Estimates from a network trained on simulations for real and hypothetical materials (not calculations)

| Crystal | Space group | Case | Theory | Remark | (+/0) thermodynamic transition level below the conduction band edge [eV] |
|---|---|---|---|---|---|
| pyrite-type magnesium dioxide | - | F replacing O (F_O) | ML-HSE06 | further charges may be stable | 5.2 |
| CuNbO4 | P21/m | Mg on Cu's site | ML-DD-RSH-CAM | further charges may be stable | 1.6 |
| Ag2As5Au3Fr10 | C2, No. 5 | vacant Au site (Vac_Au) | ML-r2SCAN with HSE06 band edges | further charges may be stable | 0.8 |
| Ga3AsS3 | R3m | O on As's site | ML-HSE06 | further charges may be stable | 0.6 |